# Learned estimates of DFT results for real and hypothetical materials

[ML-r2SCAN+rVV10] R-3m La2GeI2(0001) on R-3m MgAl2Se4(0001) (remark: this method failed a lab check): W_sep = 0.2 J m⁻²
[ML-r2SCAN] scandium sesquitelluride (R-3c, rhombohedral), temperature: 300: Tr(κ_L)/3 of the isotopically pure material at room temperature (BTE, r2SCAN functional) = 4 W/(m·K)
[ML-r2SCAN and HSE06] La2Pb2O5 (C2/m): ε_∞ = 4.8
[ML-r2SCAN] AuSO4 (C2/c): predicted E_g = 1.2 eV
[ML-GW (G0W0 from r2SCAN)] NASICON-type NaTi2(AsO4)3: predicted E_g = 5.4 eV
[ML-r2SCAN+rVV10 with HSE06 band edges] carbon(111) (diamond type)–iron(110) interface: n-type barrier height = 3.9 eV
[ML-r2SCAN+rVV10] amorphous Sc67Si33 oxide (remark: a learned potential made the glass): gravimetric density = 3.3 g/cm^3
[ML-r2SCAN+rVV10] Ba2PdHfO6 (Fm-3m), (100) surface: ionization potential = 4.1 eV